gadolinium bismuth ruthenium antimonide (Gd2BiRuSb8) (Cmmm) / ML-r²SCAN / bulk modulus under hydrostatic loading: 66 GPa
barium titanium oxide (BaTi2O4) (P2/c) / ML-r²SCAN+U / bulk modulus under hydrostatic loading: 110 GPa
Y2Rh intermetallic (I4/mmm) / ML-r²SCAN / bulk modulus under hydrostatic loading: 62 GPa
Ir3PdIn4 intermetallic (P2/m) / ML-r²SCAN / bulk modulus under hydrostatic loading: 170 GPa
ordered VGa0.25Al0.75 (C2/m) / ML-r²SCAN / bulk modulus under hydrostatic loading: 117 GPa
HfCo12 (I4/mmm) / ML-r²SCAN / bulk modulus under hydrostatic loading: 201 GPa
Sr(BF4)F (Cc) / ML-r²SCAN+rVV10 / bulk modulus under hydrostatic loading: 30 GPa
NaYSi2O6 (C2/c) / ML-r²SCAN / bulk modulus under hydrostatic loading: 91 GPa
Pt6Rh7Co16 intermetallic (Fm-3m) / ML-r²SCAN / bulk modulus under hydrostatic loading: 225 GPa
Zr2Al4Pd7Pt7 intermetallic (I4/mmm) / ML-r²SCAN / bulk modulus under hydrostatic loading: 199 GPa
NdAl3(BO3)4 (R32) / ML-r²SCAN / bulk modulus under hydrostatic loading: 199 GPa
Tc3FeGa4 intermetallic (P4/mmm) / ML-r²SCAN / bulk modulus under hydrostatic loading: 187 GPa
Ta3Ga3Co3AgB9W6 (Cm) / ML-r²SCAN / bulk modulus under hydrostatic loading: 247 GPa
NbAu2 intermetallic (I4/mmm) / ML-r²SCAN / bulk modulus under hydrostatic loading: 174 GPa
cesium calcium fluoride (CsCaF3) (Pm-3m) / ML-r²SCAN / bulk modulus under hydrostatic loading: 54 GPa
La3ZrRe4 (P4/mmm) / ML-r²SCAN / bulk modulus under hydrostatic loading: 94 GPa